Estimates, from a fitted model

For each compound: ML-estimated band gap [eV]; ML-estimated bulk modulus B [GPa]; ML-estimated temperature of fusion [kelvin]; ML-estimated total thermal conductivity [W m⁻¹ K⁻¹]
KAl3P2S10 is 3.5 22 980 1.5
Cu3BiS4Br is 1.1 50 890 1.0
Bi2Ag2Cd3MnTe8 is 0.61 36 920 0.57
Rb0.8Cs0.2GeF3 (P21/m) is 5.1 16 600 0.9
MgB2O6 is 5.8 72 970 11
Na0.8Cu0.2In5S8 is 2.0 62 1200 1.9
Li3O0.05N0.95 is 2.3 48 1100 6.6
BaCa2N2 is 2.1 61 1500 2.3
Te0.98W0.02O2 is 3.5 49 1000 2.2
TlAl2CuSe4 is 2.0 46 1100 0.77
Al2ZnS3.81Se0.19 is 3.8 80 1500 3.5
SrNiGe2O6 is 3.7 110 1700 3.3
Cu0.93Cd1.8275Zn0.3225In0.93Se4 (F-43m, #216) is 1.2 52 1300 2.3
Na3P0.95Zr0.05S4 is 3.5 26 1000 1.1
AgDy2RbS4 is 2.3 57 1600 1.4
MnAs2PbO6 is 3.0 60 1100 1.7
GeSiO3 is 4.4 29 1000 8
Cs0.08Rb0.92F is 10.0 28 1000 1.3
AgAl0.8Ga0.2O2 is 3.0 170 1700 5.5
Cu3S2Au (I4132, #214) is 1.4 80 1100 0.71
Cu3NbS3.77Se0.23 is 2.5 44 1400 3.4
Ru2P3Mg (C2/c, #15) is 0.8 150 1600 6.0
CuAlLiF6 is 4.7 67 1100 3.3
Pb0.93Sr0.07Se is 0.33 51 1300 1.3
CeCl3O9 is 4.7 23 480 2.1
Cs2Ge0.8Ni0.2F6 is 4.0 20 790 0.9
Tl3BSe4 is 1.2 26 820 0.45
KCsS is 3.2 19 1000 0.9
Sr0.026Ca0.024ScCuO2 is 3.9 140 2000 5.0
LaEu3(BO3)4 is 3.4 140 1700 4.4
MoS2.75Se0.25 is 1.5 33 990 5.1
CsPbCl1.74Br1.26 is 2.7 18 800 0.37